Output of a DFT surrogate:

formula	functional	remark	Schottky barrier to the conduction band [eV]
Fm-3m TaN(100) on P-62m CaP(10-10)	ML-r2SCAN+rVV10 with HSE06 band edges	this method failed a lab check	0.35
P-3m1 Ta2C(01-11)/I4/mmm Ba2ZrO4(001) stack	ML-r2SCAN+rVV10 with HSE06 band edges	this method failed a lab check	0.33
Fm-3m Cu(100) on R-3m LaCuO2(01-12)	ML-r2SCAN+rVV10 with HSE06 band edges	this method failed a lab check	1.46
P6/mmm ThNi2(0001)/Pm-3m BaZrO3(100) stack	ML-r2SCAN+rVV10 with HSE06 band edges	this method failed a lab check	1.33
Pm-3m RuAl(110)/P63/mmc Na3Sb(10-10) stack	ML-r2SCAN+rVV10 with HSE06 band edges	this method failed a lab check	-0.17
Pm-3m Ti3InN(100)/Fm-3m Rb2PtCl6(111) stack	ML-r2SCAN+rVV10 with HSE06 band edges	this method failed a lab check	0.57
Fd-3m LaRh2(100)/P3221 SiO2(10-10) stack	ML-r2SCAN+rVV10 with HSE06 band edges	this method failed a lab check	3.18
P4/mmm FePt(101) on P-4m2 AlInP2(001) [zincblende (100)], fit 2	ML-r2SCAN+rVV10 with HSE06 band edges	this method failed a lab check	1.08